crystal & symmetry & case & functional & remark & result \\
\hline
β′-TaRu(101)/orthorhombic Ba$_2$ZnAs$_2$(010) contact & - & - & ML-r2SCAN+rVV10 with HSE06 band edges & this method failed a lab check & n-SBH 0.15 eV \\
monoclinic BaSc$_2$Si$_3$O$_{10}$ & P2$_1$/m & Te atom occupying a Si lattice site, in the growth limit that most favours this defect & ML-r2SCAN with HSE06 band edges & further charges may be stable & formation energy (E$_F$ = E$_g$/2) 2.56 eV \\
orthorhombic CSe & Cmc2$_1$ & - & ML-DD-r2SCANH with spin-orbit coupling & - & estimated bandgap energy 2.86 eV \\
orthorhombic Rb$_3$PaSe$_4$ & Cmmm & As atom occupying a Se lattice site, in the growth limit that most favours this defect & ML-r2SCAN+rVV10 with HSE06 band edges & further charges may be stable & formation energy (E$_F$ = E$_g$/2) 1.01 eV \\
monolayer α-In2Se3 (tetrahedral In down) on WSi2(110) & - & - & ML-r2SCAN+rVV10 & - & unrelaxed interfacial cleavage energy 1.67 J m-2 \\
SiB18C6F40 & R-3 & - & ML-r2SCAN & - & effective mass (holes) 26.7 m_0 \\
cubic InAs(110) grown on cubic K$_2$O(110) & - & - & ML-r2SCAN+rVV10 with HSE06 band edges & - & valence band offset of InAs with respect to K$_2$O 1.37 eV \\
tetragonal Mg$_2$SnSiAs$_4$ & I-4 & Fe atom occupying a Mg lattice site & ML-r2SCAN+rVV10 with HSE06 band edges & further charges may be stable & (0/-) defect level above the top of the valence band 1.59 eV \\
triclinic C$_{13}$H$_{20}$BrNAs$_2$ & P-1 & - & ML-r2SCAN+rVV10 & - & electron effective mass 4.2 m_0 \\
orthorhombic NaH$_2$PO$_4$·2H$_2$O & P2$_1$2$_1$2$_1$ & P monovacancy, in the growth limit that most favours this defect & ML-r2SCAN with HSE06 band edges & further charges may be stable & formation energy (E$_F$ = E$_g$/2) 4.71 eV \\
monoclinic Cs$_6$Cd$_3$SnGe$_2$Te$_{12}$ & Pc & - & ML-r2SCAN+rVV10 & - & estimated bandgap energy 1.07 eV \\
Cu6In & P4/mmm & (100) surface & ML-r2SCAN & - & surface energy σ 1.38 J m-2 \\
Na2ZrMnCo2Cu2O8 & P2/m, no. 10 & - & ML-r2SCAN+U & - & incompressibility 128 GPa \\
orthorhombic KBaAsO$_4$·8H$_2$O & Amm2 & - & ML-r2SCAN+rVV10 & - & shear modulus 13.4 GPa \\
Pd in the Rh matrix (T = 600 K) & - & - & ML-r2SCAN & - & grain boundary segregation free energy -0.24 eV \\
rhombohedral Ca$_2$La$_2$MgSi$_3$O$_{12}$ & R-3m & - & ML-r2SCAN & - & electron effective mass 1.45 m_0 \\